Estimates for ideal, clean interfaces

With surrogate r2SCAN+rVV10, we obtain for V₂AlC(0001) on top of HoRh(111) a work of separation of 4.04 J/m².
With surrogate r2SCAN+rVV10, we obtain for Al(100) on top of PbCl₂(001) (remark: this method failed a lab check: work of separation) a work of separation of 0.42 J/m².
Calculations on Tl(0001) on top of PtS(100) with surrogate r2SCAN+rVV10 (remark: this method failed a lab check: work of separation) yield a work of separation of 1.74 J/m².
With surrogate r2SCAN+rVV10, we obtain for P63/mmc Cd(0001) on F-43m ZnS(111)A (remark: this method failed a lab check: work of separation) a work of separation of 0.68 J/m².
Calculations on ThRh₃(111) on top of TbAs(100) with surrogate r2SCAN+rVV10 yield a work of separation of 2.5 J/m².
With surrogate r2SCAN+rVV10, we obtain for V(110) on top of KErS₂(10-14) (remark: this method failed a lab check: work of separation) a work of separation of 1.57 J/m².
With surrogate r2SCAN+rVV10, we obtain for Pm-3m HoRh(110) on P6/mmm ThNi2(10-11) a work of separation of 2.78 J/m².
Calculations on TaB₂(10-12) on top of NdCd(100) with surrogate r2SCAN+rVV10 yield a work of separation of 3.36 J/m².
Calculations on IrO₂(110) on top of CuCl(110) with surrogate r2SCAN+rVV10 (remark: this method failed a lab check: work of separation) yield a work of separation of 1.15 J/m².
With surrogate r2SCAN+rVV10, we obtain for MgAu(100) on top of CdP₂(010) (remark: this method failed a lab check: work of separation) a work of separation of 1.23 J/m².
With surrogate r2SCAN+rVV10, we obtain for Ni₃S₂(01-12) on top of Pt(110) a work of separation of 4.17 J/m².
Calculations on FePt(100) on top of BaPd(111) with surrogate r2SCAN+rVV10 yield a work of separation of 2.37 J/m².